Neural-network predictions for real and hypothetical materials:

Calculations on tetragonal AgTiVO5 (space group I4/mmm) with ML-r2SCAN, quasi-harmonic to first order yield a r²SCAN orientation-averaged coefficient of linear thermal expansion at 300 K of 5.7 ppm/°C. With ML-r2SCAN meta-GGA, we obtain for monoclinic Ba2LaBiO6 (space group P21/c) (T = 300 K) a lattice thermal conductivity without isotope scattering of 1.56 W m-1 K-1. With an ML model of a dielectric-dependent hybrid + spin-orbit coupling, we obtain for β-Al0.25In0.5Ga1.25O3/β-AlIn0.5Ga0.5O3 on β-Ga2O3(010) (remark: this method failed a lab check) a conduction band lineup (β-AlIn0.5Ga0.5O3 measured from β-Al0.25In0.5Ga1.25O3) of 0.35 eV. Calculations on a neutral Zr vacancy in Zr5W3Te20 (space group Cm) (Zr-rich) with ML-r2SCAN+U yield a formation enthalpy of 4.39 eV. With ML-r2SCAN meta-GGA, we obtain for triclinic K2Mg(MoO4)2·2H2O (space group P-1) an effective mass of a hole (m*h) of 9.9 m_0. Calculations on the junction between LaAlO3 and BaxPb1−xTiO3 (x = 0.5), (001) orientation, at the in-plane lattice constant of KSbO3 with an ML model of a dielectric-dependent hybrid + spin-orbit coupling (remark: this method failed a lab check) yield a conduction band lineup (Ba0.5Pb0.5TiO3 measured from LaAlO3) of -1.97 eV. With ML-r2SCAN+rVV10 with HSE06 band edges, we obtain for the As(0001)–1L Sb2Te3 interface (remark: this method failed a lab check) a Schottky barrier height for electrons of -0.11 eV. With ML-HSE06 hybrid DFT, we obtain for amorphous (SiO2)0.652(MgO)0.243(Sc2O3)0.105 (remark: a learned potential made the glass) a predicted band gap Eg including band-tail states of 5.60 eV.